Calculated results with some random noise added

hexagonal GaN, Al on the Ga site paired with substitutional Sn on the Ga sublattice by approximate HSE06 => reaction energy gain for Al_Ga(0) + Sn_Ga(+1) → Al_Ga–Sn_Ga(+1) 0.07 eV
cubic BN, substitutional Be on the B site paired with an empty N lattice site at nearest-neighbour distance by approximate HSE06 (remark: v_N can rearrange into a lower defect) => binding energy (positive if they attract) (Be_B(-1) + v_N(0) → Be_B–v_N(-1)) 0.77 eV
monoclinic ZrO2, nearest-neighbour pair of a single O vacancy and the C-on-O substitution by approximate HSE06 (remark: C_O–v_O(+6) may not be converged; the host may rearrange around C_O(+4)) => binding energy (positive if they attract) (C_O(+4) + v_O(+2) → C_O–v_O(+6)) -0.14 eV
beta-Ga2O3 (C2/m), nearest-neighbour pair of substitutional C on the O site and Ge on the Ga sublattice by approximate HSE06 => E_B (neutral) 1.76 eV